Rough figures, taken from calculations and perturbed at random

ordered ferroelectric ZrHfO₄, Fe diffusing interstitially, q=0, unpaired electrons: 2 by approximate r2SCAN → migration barrier Em in the [1 0 0] direction 1.89 eV
fcc Rh, vacancy-mediated vanadium diffusion on the Rh sublattice by approximate r2SCAN → three-dimensional migration energy 1.67 eV
diamond-cubic Ge, Br diffusing interstitially, q=+1 by approximate HSE06 → three-dimensional migration energy 2.18 eV
zincblende GaSb, V_Ga-mediated Zr_Ga diffusion, q=-2 by approximate r2SCAN → migration energy barrier E_mig (for transport at least along [1 2 1̄]) 1.54 eV
TaC (Fm-3m), Ge migration by the vacancy mechanism, rock-salt, on Ta's site, paired with a vacancy of Ta by approximate r2SCAN (remark: The lowest form has the vacancy as far from the guest as the definition allows, so they may repel, and be kept together only by the definition) → three-dimensional migration energy 4.13 eV
HfO2 (Pca21), Zr migration by the interstitial mechanism, polar orthorhombic, charge +2, unpaired electrons: 2 by approximate r2SCAN (remark: The search reached its limit of time before it had tried every likely hop, so a lower path is likelier than usual; r2SCAN's barrier changed by +0.51 eV from the smaller supercell to the larger, so it may not be converged in the cell's size; If the spin changes on the way, to 0 unpaired electrons, the barrier in r2SCAN could be as low as 2.00 eV; If the spin changes on the way, to 0 unpaired electrons, the barrier in HSE06 could be as low as 2.05 eV) → 2D migration barrier in the (0 1 0) plane 3.2 eV
wurtzite ZnO, F diffusing interstitially, q=-1 by approximate r2SCAN → 2D migration barrier in the (0 0 1) plane 1.15 eV
zincblende ZnSe, He diffusing interstitially, q=0 by approximate HSE06 → three-dimensional migration energy 0.16 eV
rutile GeO₂, V_O-mediated S_O diffusion, q=0 by approximate HSE06 → three-dimensional migration energy 3.28 eV
rocksalt ZrN, V_Zr-mediated Re_Zr diffusion by approximate r2SCAN (remark: The lowest form has the vacancy as far from the guest as the definition allows, so they may repel, and be kept together only by the definition) → three-dimensional migration energy 3.68 eV
3C-SiC, V_C-mediated N_C diffusion, q=+2, unpaired electrons: 1 by approximate r2SCAN → three-dimensional migration energy 4.06 eV
fcc Ag, V_Ag-mediated Au_Ag diffusion by approximate r2SCAN → three-dimensional migration energy 0.11 eV
MgO (Fm-3m), Al migration by the interstitial mechanism, rock-salt, charge +3 by approximate HSE06 → three-dimensional migration energy 1.09 eV
bixbyite Y₂O₃, V_Y-mediated Zn_Y diffusion, q=-4 by approximate HSE06 (remark: The guest and the vacancy have formal charges of one sign, so they may repel, and be kept together only by the definition) → three-dimensional migration energy 2.3 eV
zircon-type HfSiO₄, V_O-mediated C_O diffusion, q=-2 by approximate HSE06 (remark: At the highest saddle the closed shell isn't the lowest electronic state) → migration barrier Em in the [0 1 0] direction 4.18 eV
fluorite-type CoSi₂, V_Si-mediated As_Si diffusion by approximate r2SCAN → three-dimensional migration energy 1.73 eV